ZnIn2Te possesses an ML-estimated lattice thermal conductivity of 2.5 W/(m K).
The ML-estimated lattice thermal conductivity of PtGeCo2 is close to 4.80 W m⁻¹ K⁻¹.
So the ML-estimated phononic thermal conductivity of Yb0.94Fe3.4Sb12.07Ru0.6 is 0.88 W/m·K.
Using Cu3SnP7? Its ML-estimated lattice thermal conductivity κ_L is 2.43 W/(m K).
Likewise, HoSb2Te possesses an ML-estimated lattice thermal conductivity of 2.18 W/(m K).
As discussed, the ML-estimated lattice thermal conductivity κ_L of KSi3As3 is 2.38 W/(m K).